Machine-learning estimates, not calculations

Formula & Functional & Remark & Work of separation [J/m²] \\
\hline
boron subphosphide (01-12) on top of lanthanum yttrium oxide (110) & estimated r2SCAN+rVV10 & - & 1.81 \\
film of cadmium(0001) on sodium fluoride (110) (rock salt structure) & estimated r2SCAN+rVV10 & this method failed a lab check: a work of adhesion's change between two substrates & 0.45 \\
tantalum nitride (10-10) (P-6m2) on top of thallium antimony telluride (01-12) & estimated r2SCAN+rVV10 & this method failed a lab check: work of separation & 0.46 \\
Hf5Ge3(10-11) on top of Ni2In3(0001) & estimated r2SCAN+rVV10 & - & 2.46 \\
Cmc21 Si2N2O(100) on P21 Te2O5(001) & estimated r2SCAN+rVV10 & - & 3.44 \\
P3121 IrGe4(0001) on Im-3m Ta(111) & estimated r2SCAN+rVV10 & - & 4.27 \\
niobium diselenide (0001) on top of ditungsten carbide (101) & estimated r2SCAN+rVV10 & - & 2.47 \\
hexagonal cadmium selenide (10-10) on top of potassium iodide (100) & estimated r2SCAN+rVV10 & - & 0.25 \\
magnesium(0001) on top of zinc selenide (111)A & estimated r2SCAN+rVV10 & this method failed a lab check: work of separation & 0.8 \\
film of platinum(001) on titanium monosilicide (110) (FeB structure) & estimated r2SCAN+rVV10 & this method has passed no lab check, and failed one on pairs that react & 4.73 \\
tungsten carbide (11-20) on top of PtIn2(111) & estimated r2SCAN+rVV10 & - & 2.42 \\
I4/m Ti5Se4(100) on Cmc21 Si2N2O(110) & estimated r2SCAN+rVV10 & this method failed a lab check: work of separation & 0.85 \\